Learned estimates of DFT results for possibly hypothetical materials.

[ML-r²SCAN] Mg4ScGaAs2O12 (C2): valence band DOS mass = 9.0 m₀
[ML-r²SCAN] Sc2NiAl (Pm-3m): Young's modulus (Y) = 113 GPa
[ML-r²SCAN] orthorhombic Sc6PtLa5 (Cmmm, No. 65): plasma frequency along the direction where it is lowest = 1.86 eV
[ML-r²SCAN] tetragonal Pd7GaP2Te2 (I4/mmm, No. 139): imaginary part of the interband dielectric function at 5 eV = 4.86